# Learned estimates of DFT results for possibly hypothetical materials

When BaCaZnN2 (I4mm) is calculated with ML-DFT-HSE06, the ε<sub>inf</sub> is 5.6.

When a (310) slab of ruthenium bismuth oxide (RuBiO<sub>4</sub>) (#109) is calculated with ML-DFT-r2SCAN, the surface energy γ is 0.7 J m⁻².

When FeZn2PtN (P4/mmm) is calculated with ML-DFT-r2SCAN, the formation energy is -0.2 eV/atom.

When Tl on amorphous Al2O3 is calculated with ML-DFT-r2SCAN (remark: a learned potential made the glass), the work of separation with slabs frozen at the interface geometry is 0.3 J m⁻².

We ran ML-r2SCAN+rVV10 with HSE06 band edges on P4/mmm K2PtCl4(100) on I-42d ZnSnAs2(110) and found that its valence band offset (K<sub>2</sub>PtCl<sub>4</sub> relative to ZnSnAs<sub>2</sub>) is -0.9 eV.

We ran ML-DFT-r2SCAN on hafnium copper antimonide (Hf<sub>2</sub>CuSb<sub>3</sub>) (#115) and found that its free-carrier plasma frequency is 4.1 eV.

We ran ML-r2SCAN with HSE06 band edges on V2B3 on c-BN(001) (remark: this method failed a lab check) and found that its Schottky barrier to the conduction band is 3.0 eV.

When AlSiLiO<sub>x</sub>N<sub>y</sub> glass (Al:Si:Li = 67:23:10, O:N = 95:5) is calculated with ML-r2SCAN+rVV10 (remark: a learned potential made the glass), the mass density is 2.9 g/cm3.

When SbAs2Se2 (R-3m) is calculated with ML-DFT-r2SCAN, the estimated electronic band gap is 0.0 eV.

We ran ML-DFT-HSE06 on Fe(Te<sub>4</sub>H<sub>4</sub>N<sub>8</sub>)(SeTeN)<sub>2</sub>·2H<sub>2</sub>O (#2) and found that its ε<sub>inf</sub> is 6.7.

We ran ML-DFT-HSE06 on barium scandium selenide (BaSc<sub>2</sub>Se<sub>4</sub>) (#10) and found that its estimated electronic band gap is 1.7 eV.

When a (101) slab of BaPd<sub>2</sub>Cu<sub>3</sub> intermetallic (#25) is calculated with ML-r2SCAN+rVV10, the surface energy γ is 1.2 J m⁻².

We ran ML-r2SCAN+rVV10 with HSE06 band edges on CuInS<sub>2</sub>(101) covered by Si<sub>2</sub>N<sub>2</sub>O(110) and found that its valence band offset (Si<sub>2</sub>N<sub>2</sub>O relative to CuInS<sub>2</sub>) is -1.7 eV.

When Zn<sub>3</sub>O(MoO<sub>4</sub>)<sub>2</sub> (#11) is calculated with ML-DFT-r2SCAN, the estimated electronic band gap is 3.3 eV.

When the interface between crystalline Sn<sub>3</sub>Sr and a-ZrO<sub>2</sub> is calculated with ML-DFT-r2SCAN (remark: a learned potential made the glass), the work of separation with slabs frozen at the interface geometry is 1.4 J m⁻².

We ran ML-r2SCAN+D4 on magnesium palladium selenide (MgPdSe) (#216) and found that its estimated electronic band gap is 0.0 eV.